| crystal | space group | system | functional | remark | result |
|---|---|---|---|---|---|
| Ga0.875In0.125N/Ga0.0625Al0.9375N heterostructure on Al0.5Ga0.5N(0001) | - | - | ML-HSE06 + SOC | this method failed a lab check | Ec(Al0.9375Ga0.0625N) - Ec(In0.125Ga0.875N) 1.63 eV |
| AgAl2PSe2 | I-4m2, No. 119 | Al(Ag) | ML-HSE06 hybrid DFT | further charges may be stable | (1+/0) charge transition level above the VBM 1.68 eV |